{"compound": "cubic Br6 O20 Pd15", "space_group": "Fm-3m", "method": "ML-r2SCAN+U", "hole effective mass m_p* [m₀]": 3.4}
{"compound": "crystalline Nb3VC4/HfO2 interface", "method": "ML-r2SCAN", "remark": "a learned potential made the glass; this method failed a lab check", "Φ_m,eff [eV]": 4.22}